# A fitted model's guesses for materials that may not exist (not first-principles results)

monoclinic NdRh₃Sb₂ (neodymium rhodium antimonide) (C2/m, #12) / ML-r²SCAN / B0 143 GPa
Pnma PtSi(011) on P63/mmc MgMoN2(10-12) / ML-r2SCAN+rVV10 (remark: this method failed a lab check) / interface separation energy 2.5 J/m²
MgBe2ZnSe4 (I-4) / ML-GW (G₀W₀@r2SCAN) / predicted bandgap energy 4.3 eV
Sc₅Pb₃–Si(111) interface / ML-r²SCAN / specific interface energy γi 0.1 J/m²
cubic Zn₃Co₃P₄Pt₃ (Pm3̄m, #221), (100) surface plane / ML-r²SCAN / vacuum work function 4.8 eV
orthorhombic titanium nitride bromide (Pmmn, #59) / ML-HSE / predicted bandgap energy 1.3 eV
orthorhombic Y-Ir-In compound Y₂Ir₂In (Cmmm, #65) / ML-r²SCAN / B0 107 GPa
hexagonal In₂Si₄O₉ (P6₃/m, #176) / ML-r²SCAN / static k value 12
a-GeAsS (atomic ratio Ge:As:S = 23:36:41) / ML-HSE (remark: a learned potential made the glass) / predicted bandgap energy with band tails omitted 2.2 eV
amorphous Al53Si41N6 oxynitride with 50% N / ML-r2SCAN with HSE06's shift (remark: a learned potential made the glass; this method failed a lab check) / predicted E_Tauc 4.8 eV
hexagonal La-Pt-Ga compound LaPt₄Ga₆ (P6̄m2, #187) / ML-r²SCAN / elastic shear modulus 38 GPa
Sr2CuO2I (R-3m) / ML-r²SCAN / hole eff. mass 17 m_0
CaSc2S4 (Pnma), Zr on Sc's site, in the growth that favours it most / ML-r2SCAN with HSE06 band edges (remark: further charges may be stable) / formation energy (EF = Eg/2) -0.5 eV
ZrGe₂–GaAs(001) interface / ML-r²SCAN / specific interface energy γi 0.2 J/m²
monoclinic La-Mg-Sn compound La₈MgSn₂ (C2/m, #12) / ML-r²SCAN / predicted bandgap energy 0.0 eV
tetragonal Ga₂SiS (I4̄2d, #122) / ML-GGA-PBEsol / E_f -0.3 eV/atom
orthorhombic La₄Ti₅O₂S₁₂ (Amm2, #38), (001) surface plane / ML-r²SCAN / surface energy γ 0.6 J/m²
Cs3TlBr6 (P21/c) / ML-r2SCAN+rVV10 / conduction-band effective mass 1.1 m_0
a-AsTe (atomic ratio As:Te = 14:86) / ML-r2SCAN+rVV10 (remark: a learned potential made the glass) / Young's modulus 19 GPa
monoclinic titanium trichloride (C2/c, #15), temperature: 300 K / ML-r2SCAN+U+rVV10 / isotopically pure lattice thermal conductivity 3.1 W/(m·K)
Ho6P5N (C2/m), neutral N vacancy, N-rich / ML-r²SCAN / E_f 3.4 eV
triclinic ZnGa₂VO₆ (zinc gallium vanadium oxide) (P1, #1) / ML-r2SCAN+U / hole eff. mass 7 m_0
MgInAs2 (Pca21) / ML-r2SCAN+rVV10 / B0 53 GPa
cubic BeSe₂ (beryllium selenide) (Pa3̄, #205) / ML-r²SCAN / ion-clamped dielectric constant 10